triclinic C₁₁H₁₂V₄O₈Mg₂ [P-1]
functional: ML-r2SCAN+rVV10
hole density of states mass: 12.2 m_e

triclinic Hg₂₀H₁₇NO₈S₂ [P1]
functional: ML-r2SCAN+rVV10
hole density of states mass: 2.84 m_e

orthorhombic Cs₄Ag₂BiAs [Amm2]
functional: ML-r2SCAN+rVV10
hole density of states mass: 3.15 m_e

rhombohedral Na₃Cs(NO₃)₄ [R32]
functional: ML-DFT (r2SCAN)
hole density of states mass: 17.6 m_e

orthorhombic potassium digermanate [P2₁2₁2₁]
functional: ML-r2SCAN+rVV10
hole density of states mass: 15.0 m_e

monoclinic C₆K₁₂ClNO₃ [P2₁]
functional: ML-r2SCAN+rVV10
hole density of states mass: 9.5 m_e

tetragonal RbBC₄As₄ [I4₁/a]
functional: ML-DFT (r2SCAN)
hole density of states mass: 5.8 m_e

tetragonal BaBeSi₂S₆ [I4/mcm]
functional: ML-r2SCAN+rVV10
hole density of states mass: 2.85 m_e

NaMo3O8 [C2/m]
functional: ML-r2SCAN+U
hole density of states mass: 6.6 m_e

monoclinic Sm₈Y₃LuMn₄O₂₄ [P2₁/c]
functional: ML-r2SCAN+U
hole density of states mass: 4.2 m_e

monoclinic Cs₂MgNp₂S₆ [C2/m]
functional: ML-r2SCAN+rVV10
hole density of states mass: 12.8 m_e

orthorhombic Bi₆FeTi₄S₁₈ [Fmm2]
functional: ML-r2SCAN+U
hole density of states mass: 4.5 m_e